Estimates for ideal, clean interfaces

* Pa-3 SrN2O6 (100) on an I41/amd TiO2 (112) substrate: ML-r2SCAN+rVV10 W_sep 0.4 J m-2
* P6/mmm AlB2 (0001) on a P-3m1 Ni2In3 (0001) substrate: ML-r2SCAN+rVV10 W_sep 1.56 J m-2
* Fm-3m DyH2 (111) on a Pm-3n Mo3Ge (111) substrate: ML-r2SCAN+rVV10 W_sep 2.87 J m-2
* I41/amd Sn (110) on a Cmcm Y3Ge4 (001) substrate: ML-r2SCAN+rVV10 W_sep 1.51 J m-2
* P6/mmm YSi2 (10-10) on a Cmcm YGe3 (010) substrate: ML-r2SCAN+rVV10 W_sep 2.26 J m-2
* Fm-3m MgS (100) on an I-42d CaGeN2 (110) substrate: ML-r2SCAN+rVV10 W_sep 1.47 J m-2
* P4/mmm PdHg(110) on Fm-3m SrCl2(111): ML-r2SCAN+rVV10 (remark: this method failed a lab check: work of separation) W_sep 0.34 J m-2
* C2/m CuAl(10-1) on Pm-3m CuAu3(100): ML-r2SCAN+rVV10 W_sep 3.12 J m-2
* P63/mmc Ti (0001) on a P-3m1 Ag2F (01-11) substrate: ML-r2SCAN+rVV10 W_sep 4.08 J m-2
* P63/mmc V2AlC (10-10) on a P63/mmc Hf (10-10) substrate: ML-r2SCAN+rVV10 W_sep 3.33 J m-2
* Li (110)–PtSi (011) interface: ML-r2SCAN+rVV10 (remark: this method has passed no lab check, and failed one on pairs that react) W_sep 2.46 J m-2
* I4/mmm MoSi2 (001) on a Pm-3m Ba3SnO (111) substrate: ML-r2SCAN+rVV10 W_sep 1.89 J m-2
* I4/mmm In (110) on a Pnma Cs2S (100) substrate: ML-r2SCAN+rVV10 (remark: this method failed a lab check: work of separation) W_sep 0.35 J m-2
* I4/mmm La2BiO2 (101) on a P4/mbm Ta3B2 (100) substrate: ML-r2SCAN+rVV10 W_sep 2.16 J m-2
* P4/mmm TiAlN2(001) [rock salt (100)] on Fm-3m KF(100): ML-r2SCAN+rVV10 (remark: this method failed a lab check: work of separation) W_sep 0.62 J m-2
* P41212 Ti5Si4 (101) on a F-43m CdTe (110) substrate: ML-r2SCAN+rVV10 (remark: this method failed a lab check: work of separation) W_sep 1.53 J m-2